Formula & Symmetry & System & Theory & Remark & Result \\
\hline
CaZnN & P4/nmm & - & ML-r²SCAN & - & room-temperature resistivity 16.8 micro-ohm cm \\
Na2FeF5 & P21/c & - & ML-r2SCAN+rVV10 & - & predicted VBM–CBM gap 2.65 eV \\
Cu(001) on a CaCO3(10−14) (calcite structure) substrate & - & - & ML-r2SCAN+rVV10 with HSE06 band edges & - & Schottky barrier height for electrons 3.50 eV \\
Sc6Ru5P & Immm & - & ML-r²SCAN & - & intraband plasma frequency 4.40 eV \\
Rb3ScBi2O6 & P-3m1 & - & ML-r²SCAN & - & mh 2.02 m_0 \\
AgBi4Te2 & P-3m1 & - & ML-HSE06 & - & predicted VBM–CBM gap 0.00 eV \\
bismuth & R-3m & aluminum dissolved at low concentration & ML-r2SCAN+rVV10 & - & enthalpy of solution from the pure element 0.83 eV \\
HgBi2S4 bilayer & - & - & ML-r2SCAN+rVV10 & this method failed a lab check & work of separation 0.501 J/m² \\